compound, symmetry, system, method, result
Cr2Y2C3, C2/m, (31-1)-oriented surface, ML-RPBE, adsorption energy of H by RPBE -0.91 eV
CaN2Au4, I4/mmm, (110)-oriented surface, an ML model of the study of adsorption in HSE06+D4 (starting from r²SCAN's structures), adsorption energy of H by HSE06+D4 -0.68 eV
Cs6TlSe8, R-3, (10-11)-oriented surface, ML-RPBE, adsorption energy of CO by RPBE -0.23 eV
Zn5Au4Sc2, Fmmm, (100)-oriented surface, an ML model of the study of adsorption in HSE06+D4 (starting from r²SCAN's structures), adsorption energy of H by HSE06+D4 -0.56 eV